# Values estimated by a neural network (not simulated directly)

ML-HSE06 with spin–orbit coupling run on Ge/Ge0.6875Si0.3125, strained to GaAs (001) (remark: this method failed a lab check) finished: valence band offset Ev(first layer) − Ev(second layer) = 0.23 eV
ML-r2SCAN with HSE06 band edges run on CsCu4BO4 (P21), antisite B on the Cu sublattice (remark: further charges may be stable) finished: E(0/-1) - E_VBM = 2.09 eV
ML-r²SCAN run on TaNb6Au (Pm-3), (100) surface finished: specific surface energy = 2.43 J/m2
ML-r²SCAN run on W2Ge (C2/m) finished: formation energy = 0.10 eV/atom
ML-r2SCAN, quasi-harmonic to first order run on CuPd2PtSe4 (P-4m2) finished: r²SCAN orientation-averaged coefficient of linear thermal expansion at room temperature = 7.0 ×10⁻⁶ K⁻¹
ML-r²SCAN run on BaCdGeS4 (Fdd2) finished: r2SCAN electronic dielectric constant = 4.80
ML-r2SCAN, quasi-harmonic to first order run on ThTl4Rh2S7 (P21) finished: r²SCAN orientation-averaged coefficient of linear thermal expansion at room temperature = 16.8 ×10⁻⁶ K⁻¹
ML-r²SCAN run on Zn7Cu2IrAu (Immm) finished: predicted bandgap energy = 0.00 eV
ML-r²SCAN run on LiNi2Rh (Cmmm) finished: formation energy = -0.03 eV/atom
ML-r2SCAN+rVV10 run on C11H14Cl3NO3 (P21) finished: hole effective mass mp* = 12.1 m₀
ML-r²SCAN run on (10-10) CaAuSn surface (P63mc) finished: workfunction = 2.91 eV
ML-r²SCAN run on SrCu4S3 (Cmcm), neutral S vacancy, S-rich conditions finished: energy of formation = 2.56 eV
ML-r2SCAN+rVV10 with HSE06 band edges run on Ag2O3(010) contacted by In(001) (remark: this method failed a lab check) finished: Schottky barrier height for electrons = 0.10 eV
ML-r2SCAN with HSE06 band edges run on Rh2O3(II)-type indium oxide, Rh dopant on an O site, at the chemical potential limit most favorable to the defect (remark: further charges may be stable) finished: defect formation enthalpy with the Fermi energy at midgap = 1.70 eV
ML-r²SCAN run on GaBiO4 (C2/c), neutral Bi vacancy, Bi-rich conditions finished: energy of formation = 7.20 eV
ML-r2SCAN+rVV10 run on CaY2Te4 (C2/m) finished: predicted bandgap energy = 1.18 eV
ML-r²SCAN run on crystalline PtRu/a-ZrO2 gate stack (remark: a learned potential made the glass) finished: work per unit area to separate the interface without relaxation = 1.59 J/m2
ML-r2SCAN+rVV10 run on BaO(100)/Au(110) interface, fit 2 (remark: this method failed a lab check) finished: work of separation (WoS) = 1.04 J/m2
ML-r2SCAN+rVV10 with HSE06 band edges run on CdO(100) contacted by LiZn(111) (remark: this method failed a lab check) finished: Schottky barrier height for electrons = -0.92 eV
ML-r²SCAN run on ZrNb2C2 (Immm), one zirconium and one carbon atom with their lattice sites swapped, charge: 0 finished: antisite pair formation energy (nearby sites) = 8.50 eV
ML-r2SCAN+rVV10 run on MgSiAs2(110)/RbLaO2(0001) interface (remark: this method failed a lab check) finished: work of separation (WoS) = 0.27 J/m2
ML-r²SCAN run on Ba2Ir3PdSn4 (Imm2) finished: intraband plasma frequency = 3.21 eV
ML-r²SCAN run on Cs2Cu6S5 (I4/mmm) finished: predicted bandgap energy = 0.00 eV
ML-r2SCAN+rVV10 run on BBa6Te8 (R-3), (0001) surface finished: specific surface energy = 0.33 J/m2
ML-r2SCAN+rVV10 with HSE06 band edges run on Ag(111)/1L PtS2 (remark: this method failed a lab check) finished: Schottky barrier height for electrons = 0.81 eV
ML-r2SCAN+rVV10 run on (10-1) KNaPu2Br8 surface (P2/m) finished: ionization potential (IP) = 5.64 eV
ML-r2SCAN+rVV10 run on TiGeO4 (P21) finished: formation energy = -2.58 eV/atom
ML-r2SCAN+rVV10 run on TlCr5Se8 (C2/m), (11-2) surface, from the bulk band edges finished: ionization potential (IP) = 5.26 eV
ML-GGA-PBEsol run on La3Y6In10Sb6Au6 (P1) finished: resistivity ρ at 300 K = 64 μΩ·cm
ML-r2SCAN+rVV10 run on Sr5Sc2Bi2 (Cmce) finished: formation energy = -0.49 eV/atom
ML-HSE run on As7Si9 (Pm), As vacancy (remark: further charges may be stable) finished: E(0/-1) - E_VBM = 0.55 eV
ML-r²SCAN run on (100) In2RhAl surface (F-43m) finished: specific surface energy = 0.64 J/m2